Estimates for ideal, clean interfaces

| Crystal | Theory | Remark | Result |
|---|---|---|---|
| IrO₂(101)/CaCd₂As₂(0001) interface | ML-r2SCAN+rVV10 | this method failed a lab check: work of separation | work per unit area to separate the interface into two free surfaces 1 J/m² |
| NaHoS₂(101̄4)/trigonal SiO₂(101̄0) interface | ML-r2SCAN+rVV10 | - | work per unit area to separate the interface into two free surfaces 1.5 J/m² |
| MgAu(110)/PrPt₂(110) interface | ML-r2SCAN+rVV10 | - | work per unit area to separate the interface into two free surfaces 2.5 J/m² |
| V₃B₂(201)/SrRuO₃(010) interface | ML-r2SCAN+rVV10 | - | work per unit area to separate the interface into two free surfaces 4.3 J/m² |
| Ta(110) deposited on cubic perovskite-type SrMoO₃(110) | ML-r2SCAN+rVV10 | this method has passed no lab check, and failed one on pairs that react | reversible work per unit area to separate the interface into two free surfaces 3 J/m² |
| TiC(100)/Ni₂B(110) interface | ML-r2SCAN+rVV10 | - | work per unit area to separate the interface into two free surfaces 3.1 J/m² |
| Ta₂GaC(0001)/Cd(0001) interface | ML-r2SCAN+rVV10 | - | work per unit area to separate the interface into two free surfaces 3.4 J/m² |
| TbTe(100)/AuSn(101̄1) interface | ML-r2SCAN+rVV10 | - | work per unit area to separate the interface into two free surfaces 1.4 J/m² |
| SrMg₂Bi₂(0001)/BeTe(111)B interface | ML-r2SCAN+rVV10 | - | work per unit area to separate the interface into two free surfaces 1 J/m² |
| Au(111) deposited on Zr-terminated orthorhombic perovskite-type SrZrO₃(010) | ML-r2SCAN+rVV10 | this method failed a lab check: a work of adhesion's change between two substrates | reversible work per unit area to separate the interface into two free surfaces 1 J/m² |
| Te₂O₅(001)/hexagonal GaN(101̄0) interface | ML-r2SCAN+rVV10 | - | work per unit area to separate the interface into two free surfaces 1.3 J/m² |
| Fe₃O₄(100)/Ti₈C₅(011̄2) interface | ML-r2SCAN+rVV10 | - | work per unit area to separate the interface into two free surfaces 3.7 J/m² |
| tetragonal YSi₂(103)/SrAgP(101̄0) interface | ML-r2SCAN+rVV10 | this method failed a lab check: work of separation | work per unit area to separate the interface into two free surfaces 0.9 J/m² |
| Mg₂SiO₄(101)/CuSbS₂(001) interface | ML-r2SCAN+rVV10 | - | work per unit area to separate the interface into two free surfaces 1.1 J/m² |
| Ag₃PS₄(010)/AcOBr(001) interface | ML-r2SCAN+rVV10 | - | work per unit area to separate the interface into two free surfaces 0.2 J/m² |
| AlN(112̄0)/BaSb₂O₆(101̄1) interface | ML-r2SCAN+rVV10 | - | work per unit area to separate the interface into two free surfaces 2.2 J/m² |
| PtSe₂(0001)/Sb(0001) interface | ML-r2SCAN+rVV10 | - | work per unit area to separate the interface into two free surfaces 0.4 J/m² |
| Fm-3m Mg2Si(110) on Pnnm OsSb2(010) | ML-r2SCAN+rVV10 | - | work per unit area to separate the interface into two free surfaces 1.3 J/m² |
| Mo₃Si(110)/Ag₃PO₄(110) interface | ML-r2SCAN+rVV10 | this method failed a lab check: work of separation | work per unit area to separate the interface into two free surfaces 3.1 J/m² |
| R-3m KLuS2(0001) on P21/c La2SiO5(100) | ML-r2SCAN+rVV10 | - | work per unit area to separate the interface into two free surfaces 0.5 J/m² |
| P63/mmc Ti(10-10) on R-3m Sr2NI(10-14) | ML-r2SCAN+rVV10 | this method failed a lab check: work of separation | work per unit area to separate the interface into two free surfaces 1.8 J/m² |
| I41md NbAs(001) on Fm-3m LuS(100) | ML-r2SCAN+rVV10 | - | work per unit area to separate the interface into two free surfaces 2.6 J/m² |
| Fm-3m Ir(111) on I41/amd TiO2(101) | ML-r2SCAN+rVV10 | this method failed a lab check: work of separation | work per unit area to separate the interface into two free surfaces 1.2 J/m² |
| TiB(101)/Nb₃B₄(001) interface | ML-r2SCAN+rVV10 | - | work per unit area to separate the interface into two free surfaces 4 J/m² |